Surrogate-model predictions

tetragonal TiAl3(112) grown on hexagonal Mg(10-10) / ML-estimated r2SCAN+rVV10 / work of separation (WoS) 1.8 J/m2
orthorhombic CuSe2(101) grown on cubic BP(100) / ML-estimated r2SCAN+rVV10 (remark: this method failed a lab check: work of separation) / work of separation (WoS) 2.65 J/m2